At the ML-r²SCAN level, Mg8ZnCuNi (Immm) shows an intensity reflection coefficient at 550 nm of 78.1 %. According to ML-r²SCAN+rVV10, Tc₂CrO₈ (C2/m) has a transverse speed of sound of 2.26 km s⁻¹. At the ML-r²SCAN level, Zn₂Ir₂RhY₃Ge (Amm2) shows an intensity reflection coefficient at 633 nm of 54.5 %. According to ML-r²SCAN+rVV10, Na3La2CeTe6 (C2/m) has an energy of the lowest non-ferromagnetic order relative to the ferromagnetic state of 0 meV per magnetic atom. At the ML-r²SCAN level, PdNiAl (P-62m) shows a transverse speed of sound of 2.59 km s⁻¹. According to ML-r²SCAN+rVV10, NpCa₄NTe (Cmcm) has a vibrational Helmholtz energy A_vib at 1000 K of -409 meV atom⁻¹. At the ML-r²SCAN level, Sn₃Ni₂La₉ (P3̄m1) shows a B/G ratio of 2.04. According to ML-r²SCAN, the Ca₃I₂O₆(011) surface (P1̄) has a predicted surface band gap of 2.24 eV. According to ML-r²SCAN shifted to the HSE06 gap, Ag₂HfCl₄ (Imma) has a threshold energy for direct absorption of 1 per micrometer of 1.81 eV. At the ML-r²SCAN+rVV10 with HSE06 band edges level, CdSe (0001)A [P6₃mc] on Ba₂CaWO₆ (001) [I4/m] shows a conduction band step from Ba₂CaWO₆ to CdSe of -1.14 eV. At the ML-r²SCAN level, Ni₂Co₇ (P3̄1m) shows a formation energy per atom including spin-orbit coupling of 0.01 eV/atom. At the ML-r²SCAN shifted to the HSE06 gap level, Zr₂CaBaO₆ (Amm2) shows an ideal solar cell efficiency for a 0.5 μm thick absorber with direct absorption only of 0.1 %. At the ML-r²SCAN+rVV10 level, Co₂Ga₅CdTe₄Se₄S₂ (P1̄) shows an atomisation energy per atom of 3.47 eV/atom. At the ML-r²SCAN level, AlRu₂LaC (Cmcm) shows an optical dielectric constant (real part, 633 nm) of 0.6. According to ML-r²SCAN+rVV10 shifted to the HSE06 gap, CuCsGeISe₂ (C2/m) has a threshold energy for direct absorption of 1 per micrometer of 1.91 eV. According to ML-r²SCAN, Pt₅HfSi (P4/mmm) has a density of states at the Fermi energy including spin-orbit interaction of 0.132 per eV per atom. At the ML-r²SCAN level, BaAg2SnS4 (I222) shows a magnitude of d_h of 0.02 pC/N. According to ML-r²SCAN, Ti2Mo9Tc (P-3m1) has a density of states at the Fermi level of 0.549 per eV per atom. At the ML-r²SCAN level, Rh₂S₃O₁₂ (R3̄) (T = 300 K) shows a lattice thermal conductivity along the c axis of 1.53 W/m·K. According to ML-r²SCAN, SrBaAg2P2 (P-3m1) has a hole effective mass in the ab plane of 0.143 m₀. At the ML-r²SCAN+rVV10 level, In₄Zn₄Se₅S₅ (Cm) shows a stiffness matrix element C33 of 73 GPa. According to ML-r²SCAN+U, CrFrF₆ (R3̄m) has an effective electron mass in the c direction of 15.7 m₀. According to ML-r²SCAN, Nb2FeP2 (C2/m) has an interband contribution to ε_2 at 0.5 eV of 64. At the ML-r²SCAN level, Bi₅Br₉Cl₆ (Pnma) shows a refractive index of 2.22.